Approximate values from a learned model.

A neutral H vacancy in C20H28N2O4 [P-1] (H-rich) was studied in ML-r2SCAN, where its formation energy equals 1.76 eV. A neutral silver-site vacancy (V_Ag) in MgAg2SnTeSe3 [P2_1] (μ_Ag at the Ag-rich limit) was studied in ML-r2SCAN+rVV10, where its formation energy equals 0.65 eV. A neutral oxygen-site vacancy (V_O) in KSrBiTeO6 [P-1] (μ_O at the O-rich limit) was studied in ML-r2SCAN, where its formation energy equals 2.62 eV. A neutral Ni vacancy in NiHg4TaSe8 [R3m] (Ni-rich) was studied in ML-r2SCAN, where its formation energy equals 1.66 eV. A neutral Ge vacancy in BaAg2GeS4 [Ama2] (Ge-rich) was studied in ML-r2SCAN+rVV10, where its formation energy equals 3.63 eV. Within ML-r2SCANh, a neutral selenium-site vacancy (V_Se) in YInSe2 [R-3m] (μ_Se at the Se-rich limit) is found to have a formation energy of 4.20 eV. A neutral P vacancy in Ga5P3Se3 [Pmm2] (P-rich) was studied in ML-r2SCAN, where its formation energy equals 3.55 eV. A neutral nitrogen-site vacancy (V_N) in C17H13BrClNO [P-1] (μ_N at the N-rich limit) was studied in ML-r2SCAN+rVV10, where its formation energy equals 1.88 eV. Within ML-r2SCAN+rVV10, a neutral selenium-site vacancy (V_Se) in arsenic(III) selenide (As2Se3) [P2_1/c] (μ_Se at the Se-rich limit) is found to have a formation energy of 1.07 eV. A neutral magnesium-site vacancy (V_Mg) in magnesium orthotellurate (Mg3TeO6) [R-3] (μ_Mg at the Mg-rich limit) was studied in ML-r2SCAN, where its formation energy equals 9.74 eV. A neutral niobium-site vacancy (V_Nb) in Ag7NbS6 [Pc] (μ_Nb at the Nb-rich limit) was studied in ML-r2SCAN, where its formation energy equals 5.50 eV. Within ML-r2SCAN, a neutral titanium-site vacancy (V_Ti) in Ti2Cu2Hg [P4_2/mnm] (μ_Ti at the Ti-rich limit) is found to have a formation energy of 2.14 eV.